Machine-learning estimates, not calculations

estimated r2SCAN+rVV10 predicts that P63/mmc C(0001) on Cmcm NiB(111) has a work of separation of 0.4 J/m^2.